Machine-learning estimates, not calculations

Interstitial Fe diffusion in monoclinic hafnium dioxide (space group P21/c) (charge state +3) was studied in ML-predicted hybrid DFT (HSE06), where its migration barrier equals 3.09 eV.